Q: What is the ML-estimated band gap of Y1.35In0.65O3 (Ia-3)?
A: 4.70 eV.
IIRC the ML-estimated refractive index of Ca3Fe2H12O12 is around 1.78.
Properties of Er3Ag3PdSe8
ML-estimated E_g^dir: 0.26 electronvolts
Typical value at room temperature, ML-estimated band gap of LiSiTe6: 0.74 eV
In Sn0.94B0.06O2 the ML-estimated bandgap is 3.3 electronvolts at room temperature.
One useful number: Dy3S4O12F (P63mc) has an ML-estimated a lattice parameter of 1.00 nm.
K2H3F5 has an ML-estimated enthalpy of formation of -2.31 eV/atom at room temperature.
The ML-estimated bulk modulus of H3P6N11 is 75 gigapascals.
The ML-estimated relative permittivity of I5Ta is usually quoted as 13.4.
Exercise 4. Use the fact that the ML-estimated a-axis length of KTbSe2 [R-3m] is 0.4452 nm.
The ML-estimated elastic constant C44 of Pb0.98Fe0.02O is generally given as 14 GPa.
This thesis concerns I4/mmm AlV5Cl2, which has an ML-estimated lattice constant c of 9.2 ångströms.
Fe2Ge5 exhibits an ML-estimated C_13 of 74 GPa.
KAlTiO4's ML-estimated relative permittivity is 9.
entry: La4Sn3 | ML-estimated formation enthalpy | -0.9 eV/atom
A: Mg2Zr7Ga2Ru4 has an ML-estimated Debye θ of 316 kelvin.